- Cmcm TiSi2(010) on R-3m BaGeF6(10-10): ML-r2SCAN+rVV10 interface dipole (ID) 0.2 eV
- SiC (111)B (F-43m)/cubic ZnSe (110): ML-r2SCAN+rVV10 interface dipole (ID) 0.6 eV
- cubic LiGa (100)/monoclinic Ta<sub>2</sub>O<sub>5</sub> (100): ML-r2SCAN+rVV10 interface dipole (ID) -0.8 eV
- orthorhombic BaZnOS (010)/tetragonal Ba<sub>2</sub>TiSi<sub>2</sub>O<sub>8</sub> (100): ML-r2SCAN+rVV10 interface dipole (ID) 0.9 eV
- cubic CaF<sub>2</sub> (110)/tetragonal ZnSnAs<sub>2</sub> (110): ML-r2SCAN+rVV10 interface dipole (ID) -1.9 eV
- hexagonal WS<sub>2</sub> (0001)/tetragonal AgGaTe<sub>2</sub> (101): ML-r2SCAN+rVV10 interface dipole (ID) 0.0 eV
- tetragonal Tb<sub>2</sub>O<sub>2</sub>Te (103)/tetragonal BaTe<sub>3</sub> (001): ML-r2SCAN+rVV10 interface dipole (ID) -0.8 eV
- P-3m1 PtSe2(0001) on C2/m Ga2O3(100): ML-r2SCAN+rVV10 interface dipole (ID) -0.2 eV
- rhombohedral CdCl<sub>2</sub> (0001)/cubic HfO<sub>2</sub> (111): ML-r2SCAN+rVV10 interface dipole (ID) -0.3 eV
- monoclinic AlNbO<sub>4</sub> (001)/hexagonal AlN (0001)A: ML-r2SCAN+rVV10 interface dipole (ID) -0.1 eV
- tetragonal HfO<sub>2</sub> (100)/hexagonal GaS (0001): ML-r2SCAN+rVV10 interface dipole (ID) 0.4 eV
- R-3m CdCN2(01-12) on Fd-3m MgSc2S4(100): ML-r2SCAN+rVV10 interface dipole (ID) -1.4 eV
- orthorhombic YScO<sub>3</sub> (110)/rhombohedral Sr<sub>3</sub>P<sub>2</sub>O<sub>8</sub> (0001): ML-r2SCAN+rVV10 interface dipole (ID) 1.7 eV
- Fm-3m BaO(100) on Fd-3m ZnRh2O4(110), fit 2: ML-r2SCAN+rVV10 interface dipole (ID) -2.3 eV
- trigonal Se (10-10)/rhombohedral RbLuSe<sub>2</sub> (10-11): ML-r2SCAN+rVV10 interface dipole (ID) 1.1 eV
- cubic GeTe (100)/tetragonal Ga<sub>2</sub>AsP (100) [zincblende (110)]: ML-r2SCAN+rVV10 interface dipole (ID) -0.4 eV
- rhombohedral CuRhO<sub>2</sub> (01-12)/trigonal Ba<sub>5</sub>Ta<sub>4</sub>O<sub>15</sub> (0001): ML-r2SCAN+rVV10 interface dipole (ID) 2.4 eV
- trigonal ZrTe<sub>2</sub> (0001)/monoclinic TaON (11-1): ML-r2SCAN+rVV10 interface dipole (ID) -0.3 eV
- hexagonal SrIn<sub>2</sub>P<sub>2</sub> (10-12)/tetragonal BaTiO<sub>3</sub> (100), coincidence cell 2: ML-r2SCAN+rVV10 interface dipole (ID) -0.2 eV
- orthorhombic Na<sub>2</sub>PtO<sub>2</sub> (001)/cubic GaSb (111)B, coincidence cell 4: ML-r2SCAN+rVV10 interface dipole (ID) -2.4 eV
- P-3m1 SrMg2As2(0001) on Fddd Ag2SO4(001): ML-r2SCAN+rVV10 interface dipole (ID) -1.1 eV
- cubic LaAlO<sub>3</sub> (110)/cubic PbS (110): ML-r2SCAN+rVV10 interface dipole (ID) 0.4 eV
- cubic Pd (111)/tetragonal CuInSe<sub>2</sub> (101): ML-r2SCAN+rVV10 interface dipole (ID) 0.3 eV
- P-6m2 GaSe(0001) on F-43m ZnS(110): ML-r2SCAN+rVV10 interface dipole (ID) -0.1 eV